# Neural-network predictions for known or invented materials

ML-r2SCAN+rVV10 with HSE06 band edges predicts that cubic Y2O3 (110)/rhombohedral Sr2NBr (10-14) has a VBM of Y2O3 relative to Sr2NBr of -2.45 eV. ML-r2SCAN+rVV10 with HSE06 band edges predicts that HfO2 (011) (Pbca)/monoclinic YNbO4 (010) has a VBM of HfO2 relative to YNbO4 of 0.79 eV.